These calculated values have been blurred a little, so none is exact

At the approximate HSE06 level, the Ti_Hf-N_i complex in monoclinic HfO2 in P21/c (remark: Ti_Hf–N_i(-3) can rearrange into a lower defect; a lower state of Ti_Hf–N_i(-4) may be missing; Ti_Hf–N_i can rearrange into a lower defect) shows a transition level above valence band (-3/-4) of 4.8 eV.
According to approximate HSE06, a complex of W at a site normally held by Hf and the C_O substitutional defect at nearest-neighbour separation in Hf0.5Zr0.5O2 in hafnia's polar orthorhombic form, with Hf and Zr in alternate (001) planes (remark: some electrons of C_O–W_Hf(-5) may be the host's own; some electrons of W_Hf(-3) may be the host's own) has a fixed-charge binding energy (q = -5) of -0.1 eV.
At the approximate HSE06 level, As on N's site next to Zn on Ga's site in hexagonal GaN (remark: As_N–Zn_Ga(+3) can rearrange into a lower defect; As_N–Zn_Ga can rearrange into a lower defect) shows a complex binding energy for total charge +3 of 1.74 eV.